Values estimated by a neural network (not simulated directly)

Calculations on 1L-InSe on a Cd(0001) electrode with ML-r2SCAN+rVV10 with HSE06 band edges (remark: this method failed a lab check) yield a Schottky barrier height for electrons of 0.05 eV.

With ML-r²SCAN, we obtain for a-Si<sub>58</sub>C<sub>14</sub>Fe<sub>16</sub>Ir<sub>12</sub> (mass density 2.613 g cm⁻³) (remark: a learned potential made the glass) a static dielectric constant of 18.0.

With ML-r2SCAN+rVV10, we obtain for amorphous 63.4ZrO<sub>2</sub>-27.3TiO<sub>2</sub>-9.3La<sub>2</sub>O<sub>3</sub> (mol%) (remark: a learned potential made the glass) a modulus of elasticity in tension of 122 GPa.

With ML-r²SCAN, we obtain for triclinic MgTi<sub>2</sub>AlAg<sub>5</sub>Au [P1] a ΔH<sub>f</sub> of -0.14 eV per atom.

With ML-r2SCAN+rVV10, we obtain for a (110) slab of orthorhombic ZnGa(CN<sub>2</sub>)N [P222<sub>1</sub>] an E<sub>vac</sub> − E<sub>VBM</sub> of 5.98 eV.

Calculations on paired Os-on-Cr and Cr-on-Os antisites in cubic Os<sub>2</sub>CrSi [Fm-3m] (charge: 0) with ML-r²SCAN yield a close anti-site pair energy of 1.14 eV.

With ML-r2SCAN+rVV10 with HSE06 band edges, we obtain for tetragonal GeO<sub>2</sub>(110) with a GaAs(110) overlayer, fit 2 a VBO (GaAs relative to GeO<sub>2</sub>) of 2.95 eV.

With ML-r²SCAN, we obtain for a (010) slab of monoclinic GaAl<sub>2</sub>P<sub>3</sub> [Cc] an E<sub>vac</sub> − E<sub>VBM</sub> of 5.83 eV.

With ML-r2SCAN+U+rVV10 and HSE06, we obtain for hexagonal RbCoCl<sub>3</sub> (rubidium cobalt trichloride) [P6<sub>3</sub>/mmc] an ε<sub>∞</sub> of 2.92.

Calculations on trigonal NaLiNb<sub>2</sub>Se<sub>4</sub> [P-3m1] with ML-r2SCAN and r2SCAN+rVV10 yield a total (electronic + ionic) dielectric constant of 14.7.

With ML-r²SCAN, we obtain for monoclinic YScAg<sub>2</sub>C<sub>2</sub>S<sub>8</sub> [P2<sub>1</sub>/m] a hole effective mass m<sub>p</sub>* of 1.58 mₑ.

Calculations on monoclinic VP<sub>2</sub>N<sub>7</sub> [P2<sub>1</sub>/c] with ML-r2SCAN+U yield an effective mass of electrons of 3.7 mₑ.

Calculations on tetragonal SbTaO<sub>4</sub> [I4<sub>1</sub>md] with ML-r²SCAN yield a total (electronic + ionic) dielectric constant of 70.

With ML-HSE06, we obtain for a Lu antisite on the F site (Lu<sub>F</sub>) in tetragonal LiLuF<sub>4</sub> (lutetium lithium fluoride) [P4/nbm] (remark: further charges may be stable) a trap level E<sub>t</sub> − E<sub>v</sub> (0/-1) of 7.97 eV.

Calculations on the PtBi/InAlAs<sub>2</sub>(001) metal-semiconductor junction with ML-r²SCAN yield an interfacial energy of 0.58 J m⁻².

With ML-r²SCAN, we obtain for the (010) surface of V5Mo2 [C2/m] a work function of 4.73 eV.